Estimated by a model fitted to DFT

formula, symmetry, case, theory, pair binding energy for a Fermi level at mid-gap [eV]
3C-SiC, F-43m, Al on Si's site next to Al on Si's site, ML-HSE06, -0.52